Estimates, from a fitted model

# ML-estimated E_g [electronvolts]; ML-estimated linear thermal expansion coefficient [10⁻⁶/K]; ML-estimated coefficient of thermal conductivity [W/m·K]; ML-estimated shear modulus [gigapascals]
VOI | 1.71 15.6 4.06 22.8
RhOF | 1.84 8.9 11.1 58
BiCa5As3 | 0.80 16.1 1.06 27.6
LuRbTe2 | 2.49 17.9 1.68 18.5
Cd2BiNbO6 | 2.85 9.3 1.28 47.7
Ba4LuS(BS3)3 | 3.18 14.4 0.89 19.9
TaLiEuSe4 | 1.51 15.2 0.95 17.8
Zn0.07In0.96Te0.04As0.93 | 0.58 5.6 7.3 27.4
CsPb0.69Sn0.31I3 | 1.41 30.7 0.258 7.3
Zn2GeSe4 (I-42m) | 2.06 9.8 2.83 24.7
SrLiF3 | 11.03 26.3 3.51 47.1
Sn0.9Ge0.1Se | 0.84 16.3 0.90 17.4
Sb2Pb3S8 | 1.48 17.5 0.80 15.8
Sr4YPt3O12 | 1.68 10.3 1.92 49.5
Sr1.97Ba0.03CaMoO6 (P21/c) | 2.70 11.1 2.35 60
PtH6Cl6O20 | 3.48 38.8 1.71 9.1
Mn12Ge17(Bi4O29)2 (P-4) | 2.71 7.9 1.82 38.5
Nd0.03Y0.97Ba2Cu3O6.1 | 1.16 14.5 3.91 49.9
InP0.94Sb0.06 | 1.21 4.7 19.3 32.6
Ca0.81Sn0.19Se | 2.11 16.5 1.51 31.9
Cs0.9K0.1Ba2Nb3O10 (P4/mmm) | 3.29 12.0 1.54 52
Rb0.3Li3.7NiTeO6 | 3.43 19.4 2.26 54
Y3S3N | 2.45 9.3 2.86 38.0
BS14 | 2.92 26.6 1.79 5.9